Estimated by a model fitted to DFT

surrogate hybrid DFT (HSE06) gives Ba_Hf-V_Hf in hafnium dioxide [Pca21] a binding energy (positive if they attract) (Fermi level at the host's own trapped hole's level) of 1.92 eV.

ML-predicted hybrid DFT (HSE06) gives C on As's site next to interstitial Fe in zinc-blende GaAs [F-43m] a binding energy (positive if they attract) (C_As(-1) + Fe_i(0) → C_As–Fe_i(-1)) of 0.15 eV.